The numbers that follow are not calculations or measurements: all are machine-learned estimates of what the specified method would give. Some random noise has been added.

In the ML-predicted HSE06 description of a pair of adjacent defects in CdTe comprising the Ta interstitial and one Cr atom in an interstitial position (remark: all defects neutral), the binding energy is 3.2 eV.
Within ML-predicted HSE06, the association energy (energy released on pairing, with all species neutral) for one Cu atom in an interstitial position adjacent to La substituting for In in bixbyite In2O3 comes to about 0.68 eV.
ML-predicted HSE06 puts the neutral-state binding energy for substitutional O on the Si site directly beside the Ca-on-Si substitution in SiGe, ordered as zinc blende (the real alloy is random) at 2.7 eV.
The ML-predicted r2SCAN+rVV10 prediction for the work of adhesion (energy per area to part the interface into relaxed surfaces, leaving the impurity where the energy is lower) of a film of In(101) on lithium niobate-type LiNbO3(11-20) with Cl at 1.17 monolayer coverage at the interface (remark: this method failed a lab check: a work of adhesion's change between two substrates) is about 0.4 J/m².
Question: For Zn substituting for Si sitting between the amorphous HfTiO4 film and the Si(001) surface (remark: an idealized interface; a learned potential made the glass), what is the segregation energy in ML-predicted r2SCAN? Answer: 0.02 eV.
For an interstitial W atom held at a single P2V defect in Si, the capture energy (drop in energy on adding one neutral interstitial to the neutral cluster) at the ML-predicted HSE06 level of theory is 2.94 eV.
ML-predicted r2SCAN | S on a host lattice site at the buried interface of Nb6C5 (relaxed from COD 1536531)-covered Si(111) (remark: an idealized interface) | segregation energy (final minus initial energy as the dopant leaves the semiconductor interior for the best interface site) | about -2.6 eV
Question: For an interface between Tl and Ge(110) containing a single Fe interstitial (remark: an idealized interface), what is the segregation energy (final minus initial energy as the dopant leaves the semiconductor interior for the best interface site) in ML-predicted r2SCAN? Answer: -1.7 eV.
Q: What is the ML-predicted r2SCAN dopant segregation energy (best interface site relative to the semiconductor interior, negative if the interface is preferred) for the Au_i defect at the interface that Ge(001) forms with ScSb (remark: an idealized interface)? A: about -2.42 eV.
Evaluating the segregation energy per dopant atom for an extra Ag atom between lattice sites at the junction of IrSi and SiGe(001) (remark: an idealized interface) with ML-predicted r2SCAN gives -1.4 eV.
